| Formula | Functional | Remark | Young's modulus (Y) [GPa] |
|---|---|---|---|
| amorphous Al61Si23K16 oxide | ML-r²SCAN+rVV10 | a learned potential made the glass | 80 |
| a-LaMgO$_x$ (La:Mg = 60:40) | ML-r²SCAN+rVV10 | a learned potential made the glass | 88 |